Surrogate-model predictions

tetragonal MoO₂(100)/ZnO(101̄0) / ML-predicted r2SCAN+rVV10 (remark: this method failed a lab check: work of separation) / interfacial work of separation 0.6 J/m²
Ti₃Ge(101)/Ru(101̄1) / ML-predicted r2SCAN+rVV10 / interfacial work of separation 5.1 J/m²
Pm-3m FeNi3(111) on P3121 GaPO4(0001) / ML-predicted r2SCAN+rVV10 (remark: this method failed a lab check: work of separation) / interfacial work of separation 2.1 J/m²
InAs(111)A/Cr₂O₃(0001) / ML-predicted r2SCAN+rVV10 / interfacial work of separation 1 J/m²
I4/m Ta4N5(100) on Fm-3m TaC(100) / ML-predicted r2SCAN+rVV10 / interfacial work of separation 2.3 J/m²
P4/mbm RbAlF4(100) on Pnma CuSbS2(001) / ML-predicted r2SCAN+rVV10 / interfacial work of separation 0.3 J/m²
R-3m RbSmS2(0001) on F-43m ZnTe(111)B / ML-predicted r2SCAN+rVV10 / interfacial work of separation 0.5 J/m²
cubic ZnS(110)/NdAlO₃(112̄0) / ML-predicted r2SCAN+rVV10 / interfacial work of separation 0.8 J/m²